Sr₃Ba₂N₃H in C2/m, no. 12 by ML-r²SCAN -> shear modulus G 19 GPa
ScNi₂Ga on a zinc oxide (0001) substrate by ML-r²SCAN -> interfacial energy -3.1 J/m^2
a-HfBON (35.3 at.% Hf, 1.9 at.% B, 41.4 at.% O and 21.4 at.% N) by ML-r2SCAN+rVV10 (remark: a learned potential made the glass) -> gravimetric density 9.7 g/cm³
a-Ge–P–Se–S (28 at.% Ge, 10 at.% P, 20 at.% Se and 42 at.% S) by ML-r2SCAN with HSE06's shift (remark: a learned potential made the glass; this method failed a lab check) -> estimated Tauc band gap 1.9 eV